These calculated values have been blurred a little, so none is exact.

Here the change in electron barrier height (ΔΦ_B,n) for As for Ge in the film (site 5, with 5 Ti, 1 Ge and 1 Si as neighbours) at a contact of amorphous Ti0.33(Si,Ge)0.67 on Si0.5Ge0.5, sample 2 is given by approximate r2SCAN (Ansatz, on VASP's structure) as about 0.04 eV.
If approximate HSE06 is used for a substitutional N impurity at the Se site adjacent to a substitutional Cl impurity at the Se site in zinc-blende ZnSe (F-43m, No. 216), the resulting binding energy of the complex (isolated defects minus complex) for p-type limit, E_F = E_v is about 0.9 eV.
Q: What is the approximate dielectric-dependent hybrid + spin-orbit coupling valence band discontinuity ΔE_v (positive if higher in the first layer) for the junction between NaTaO3 and NaSbO3, coherently strained to (001)-oriented NaSbO3? A: about 0.6 eV.
Modelling a (11-21) grain boundary in Ru with S for its tight atom with approximate r2SCAN (Ansatz, relaxing), one finds that the E_seg per defect is about -0.58 eV.
In the case of substitutional Zn on Ge or Si sites at the Si0.5Ge0.5/Ge(001) interface (1.55·10¹⁴ at./cm²) (remark: the alloy is an ordered stand-in), the energy of the substitutional solute deep inside the Ge region, relative to the primary interface site from approximate r2SCAN is -0.1 eV.
Approximate r2SCAN predicts the highest TS energy among impurity hops for the Se–vacancy pair moving on the S sublattice in zinc-blende ZnS (+2 charge state) to be 1.8 eV.
System: substitutional B adjacent to substitutional As in diamond (C); functional: approximate HSE06; binding energy of the complex (isolated defects minus complex) for neutral defects: about 5.51 eV.
